These calculated values have been blurred a little, so none is exact.

The value we adopt for the approximate DFT-HSE06 migration barrier (along [0 0 1]) of Vac_Hf-mediated Ta_Hf diffusion in orthorhombic hafnia (Pca21, polar orthorhombic, q=-3) is 2.94 eV.
Within approximate DFT-HSE06, the migration barrier (in all three dimensions) for Vac_Ti-mediated Sr_Ti diffusion in tetragonal titanium dioxide (P42/mnm, rutile, q=-6) (remark: The guest and the vacancy have formal charges of one sign, so they may repel, and be kept together only by the definition) comes to about 1.4 eV.
The value we adopt for the approximate DFT-r2SCAN migration barrier (along [0 0 1]) of zinc diffusing interstitially in tetragonal germania (P42/mnm, rutile, q=+2) is about 0.41 eV.
According to approximate DFT-r2SCAN, the migration barrier (within the (0 0 1) plane) for palladium diffusing interstitially in hexagonal boron nitride (P63/mmc, hexagonal, q=0) equals about 0.12 eV.
In approximate DFT-r2SCAN, the migration barrier (in all three dimensions) associated with He migration by the interstitial mechanism in GaSb (F-43m, zinc-blende, charge 0) is about 0.26 eV.
The table lists the approximate DFT-r2SCAN migration barrier (along [1 0 0]) for Ar migration by the interstitial mechanism in HfO2 (Pca21, polar orthorhombic, charge 0) as 1.6 eV.
